Approximate values from a learned model for possibly hypothetical materials.

the hexagonal ZnO(0001)A/tetragonal TeO2(110) interface was studied in ML-r²SCAN+rVV10 with HSE06 band edges, where its valence-band edge of ZnO above that of TeO2 equals -0.10 eV.